ML-r2SCAN meta-GGA predicts that cobalt platinum carbide (CoPtC₂) (space group C2/m) has an elastic shear modulus of 97 GPa.
ML-r2SCAN meta-GGA predicts that strontium scandium copper silicide (SrSc₂Cu₄Si₄) (space group Immm) has an estimated band gap of 0.0 eV.